a-Si–Y–Al–O–N (17.1 at.% Si, 11.2 at.% Y, 10.5 at.% Al, 50.2 at.% O and 11 at.% N); ML-r2SCAN+rVV10 (remark: a learned potential made the glass); elastic modulus: 116 GPa
FeNbGaB metallic glass (atomic ratio Fe:Nb:Ga:B = 52:18:13:17); ML-r²SCAN (remark: a learned potential made the glass; the modulus is about 15% above a fully relaxed glass's); elastic modulus: 150 GPa
a-Nb–Si–O (16.5 at.% Nb, 14.1 at.% Si and 69.4 at.% O); ML-r2SCAN+rVV10 (remark: a learned potential made the glass); elastic modulus: 59 GPa
a-Y–Si–Hf–Al–O (14.6 at.% Y, 12 at.% Si, 5.8 at.% Hf, 4 at.% Al and 63.6 at.% O); ML-r2SCAN+rVV10 (remark: a learned potential made the glass); elastic modulus: 106 GPa
a-Si–Al–O (19.5 at.% Si, 16.6 at.% Al and 63.9 at.% O); ML-r2SCAN+rVV10 (remark: a learned potential made the glass); elastic modulus: 87 GPa
a-AsTeSe (atomic ratio As:Te:Se = 2:77:21); ML-r2SCAN+rVV10 (remark: a learned potential made the glass); elastic modulus: 18.0 GPa
amorphous Ge42Zr58; ML-r2SCAN+rVV10 (remark: a learned potential made the glass); elastic modulus: 119 GPa
amorphous Si50Zn44Fe6 oxynitride with 20% N; ML-r2SCAN+rVV10 (remark: a learned potential made the glass); elastic modulus: 98 GPa
a-La–B–O (34.4 at.% La, 5.6 at.% B and 60 at.% O); ML-r2SCAN+rVV10 (remark: a learned potential made the glass); elastic modulus: 76 GPa
amorphous S44Te34Ge22; ML-r2SCAN+rVV10 (remark: a learned potential made the glass); elastic modulus: 17.2 GPa
a-AgGeP (atomic ratio Ag:Ge:P = 12:33:55); ML-r2SCAN+rVV10 (remark: a learned potential made the glass); elastic modulus: 65 GPa
a-Hf–La–Ti–O (20.6 at.% Hf, 9.8 at.% La, 4.5 at.% Ti and 65 at.% O); ML-r2SCAN+rVV10 (remark: a learned potential made the glass); elastic modulus: 118 GPa
TaNi metallic glass (atomic ratio Ta:Ni = 74:26); ML-r²SCAN (remark: a learned potential made the glass; the modulus is about 15% above a fully relaxed glass's); elastic modulus: 142 GPa
a-NiSiN (atomic ratio Ni:Si:N = 47:21:32); ML-r²SCAN (remark: a learned potential made the glass; the modulus is about 15% above a fully relaxed glass's); elastic modulus: 143 GPa
a-Hf–Y–O (22.4 at.% Hf, 13.1 at.% Y and 64.5 at.% O); ML-r2SCAN+rVV10 (remark: a learned potential made the glass); elastic modulus: 135 GPa
a-Hf–Mg–Y–O (25.7 at.% Hf, 9.2 at.% Mg, 1.8 at.% Y and 63.3 at.% O); ML-r2SCAN+rVV10 (remark: a learned potential made the glass); elastic modulus: 144 GPa
a-GeSbTeSe (atomic ratio Ge:Sb:Te:Se = 14:24:40:22); ML-r2SCAN+rVV10 (remark: a learned potential made the glass); elastic modulus: 19.9 GPa
a-Si–K–Na–O (23.9 at.% Si, 9.8 at.% K, 9 at.% Na and 57.3 at.% O); ML-r2SCAN+rVV10 (remark: a learned potential made the glass); elastic modulus: 40.9 GPa
amorphous Si50Zr50 oxynitride with 6% N; ML-r2SCAN+rVV10 (remark: a learned potential made the glass); elastic modulus: 97 GPa
amorphous Si42S40Te18; ML-r2SCAN+rVV10 (remark: a learned potential made the glass); elastic modulus: 20.0 GPa
a-Zn–Zr–In–O (30.7 at.% Zn, 11.4 at.% Zr, 1.8 at.% In and 56.1 at.% O); ML-r2SCAN+rVV10 (remark: a learned potential made the glass); elastic modulus: 102 GPa
a-Si–Al–B–Zr–O–N (24.3 at.% Si, 6.6 at.% Al, 6.2 at.% B, 4.1 at.% Zr, 24.7 at.% O and 34.1 at.% N); ML-r2SCAN+rVV10 (remark: a learned potential made the glass); elastic modulus: 159 GPa
a-Si–B–P–O (24.4 at.% Si, 4.7 at.% B, 4.3 at.% P and 66.6 at.% O); ML-r2SCAN+rVV10 (remark: a learned potential made the glass); elastic modulus: 56 GPa
amorphous Sb48Si16Te36; ML-r2SCAN+rVV10 (remark: a learned potential made the glass); elastic modulus: 25.6 GPa
a-Si–Al–Y–O–N (26.3 at.% Si, 5 at.% Al, 4.3 at.% Y, 60.6 at.% O and 3.9 at.% N); ML-r2SCAN+rVV10 (remark: a learned potential made the glass); elastic modulus: 84 GPa
a-Si–Ge–O (17 at.% Si, 16.3 at.% Ge and 66.7 at.% O); ML-r2SCAN+rVV10 (remark: a learned potential made the glass); elastic modulus: 55 GPa
a-La–Hf–Sr–O (29.67 at.% La, 8.09 at.% Hf, 0.77 at.% Sr and 61.46 at.% O); ML-r2SCAN+rVV10 (remark: a learned potential made the glass); elastic modulus: 87 GPa
a-ScGeSe (atomic ratio Sc:Ge:Se = 37:32:31); ML-r2SCAN+rVV10 (remark: a learned potential made the glass); elastic modulus: 65 GPa
a-Si–Y–Ca–O–N (30.2 at.% Si, 4.8 at.% Y, 4.8 at.% Ca, 36.2 at.% O and 24.1 at.% N); ML-r2SCAN+rVV10 (remark: a learned potential made the glass); elastic modulus: 122 GPa
a-La–Zr–O–N (31.3 at.% La, 11.6 at.% Zr, 30.8 at.% O and 26.3 at.% N); ML-r2SCAN+rVV10 (remark: a learned potential made the glass); elastic modulus: 80 GPa
a-Sn–Si–La–O (18 at.% Sn, 9 at.% Si, 7.6 at.% La and 65.4 at.% O); ML-r2SCAN+rVV10 (remark: a learned potential made the glass); elastic modulus: 93 GPa
amorphous Zr57Si28Ti15 oxide; ML-r2SCAN+rVV10 (remark: a learned potential made the glass); elastic modulus: 110 GPa